Wherever a method is named below, the value is a machine-learned estimate of what it would give, not a calculation or measurement. Some random noise has been added.

Result for Ta on a lattice site neighboring Zn on a lattice site (Ta_Si–Zn_Si) in diamond cubic Si (Fd-3m), estimated DFT-HSE06 level, complex binding energy for neutral pair from neutral constituents (positive if bound): 1.8 eV.
Estimated DFT-HSE06 puts the binding energy of the added interstitial for the platinum interstitial added to a vacant site bordered by three C in substitutional positions in diamond cubic Si (remark: all defects neutral) at about 3.51 eV.
With exchange and correlation described by estimated DFT-HSE06, the complex binding energy for neutral defects (positive if bound) for a pair made of an interstitial B atom and an interstitial Hf atom (B_i–Hf_i) in Si-I is 2.0 eV.
With the estimated DFT-HSE06 functional, the interstitial trapping energy for an extra molybdenum atom between lattice sites bound to a vacancy decorated with two P on adjacent substitutional sites in Si-I (remark: all defects neutral) works out to 2.3 eV.
We consider the chlorine-niobium pair (Cl_i–Nb_i) in diamond-cubic germanium (Fd-3m), for which the estimated DFT-HSE06 E_b for neutral pair from neutral constituents (energy cost of separating the pair) is about 0.41 eV.
For Hf on Si's site next to Y on Si's site in zinc-blende SiGe (F-43m, an ordered alloy), the pairing energy (neutral defects, positive = bound) at the estimated DFT-HSE06 level of theory is 1.31 eV.
Estimated DFT-HSE06 | the Fe$_\text{i}$–Fe$_\text{i}$ complex in elemental silicon | binding energy (positive if they attract) (between neutral defects) | 1.29 eV
